compound; theory; remark; estimated Tauc gap energy ET [eV]
amorphous Ge–Pb–Sc–O (22.3 at.% Ge, 11.3 at.% Pb, 4.2 at.% Sc and 62.2 at.% O); ML-r²SCAN with HSE06's shift; "a learned potential made the glass; this method failed a lab check"; 4.12
amorphous Zr–La–Al–O (21.4 at.% Zr, 8.2 at.% La, 6.1 at.% Al and 64.3 at.% O); ML-r²SCAN with HSE06's shift; "a learned potential made the glass; this method failed a lab check"; 5.29
amorphous AgTeSe (atomic ratio Ag:Te:Se = 26:36:38); ML-r²SCAN with HSE06's shift; "a learned potential made the glass; this method failed a lab check"; 0.45
amorphous Hf–Lu–O–N (28.2 at.% Hf, 12.1 at.% Lu, 29.8 at.% O and 29.8 at.% N); ML-r²SCAN with HSE06's shift; "a learned potential made the glass; this method failed a lab check"; 3.23